Estimates for ideal, clean interfaces

| compound | theory | remark | work of separation [J/m²] |
|---|---|---|---|
| tetragonal Pd4S(110) grown on tetragonal YSi2(001) | ML-predicted r2SCAN+rVV10 | - | 4.2 |
| tetragonal W2B(001) grown on C15 NdPt2(110) | ML-predicted r2SCAN+rVV10 | - | 4.3 |
| δ-NbN(100) grown on cubic MgAg(100) | ML-predicted r2SCAN+rVV10 | - | 1.3 |
| fcc Pb(100) grown on monoclinic ZrS3(001) | ML-predicted r2SCAN+rVV10 | this method failed a lab check: work of separation | 0.4 |
| bcc Ta(110) grown on hexagonal ScB2(0001) | ML-predicted r2SCAN+rVV10 | - | 7.8 |
| FeB-type ZrGe(001) grown on D0a TaNi3(010) | ML-predicted r2SCAN+rVV10 | - | 3.6 |
| hexagonal InGaO3(0001) grown on cubic CdS(110) | ML-predicted r2SCAN+rVV10 | - | 1.2 |
| cubic La(111) grown on cubic LaMg(110) | ML-predicted r2SCAN+rVV10 | - | 1.7 |
| fcc Al(111) grown on hexagonal TaSi2(0001) | ML-predicted r2SCAN+rVV10 | - | 3.2 |
| hexagonal Co(0001) grown on monoclinic TaAs2(20-1) | ML-predicted r2SCAN+rVV10 | - | 3 |
| orthorhombic Hf3AlN(010) grown on tetragonal TiH2(101) | ML-predicted r2SCAN+rVV10 | - | 2.7 |
| tetragonal CuAl2(211) grown on hexagonal Nb4AlC3(0001) | ML-predicted r2SCAN+rVV10 | - | 3.9 |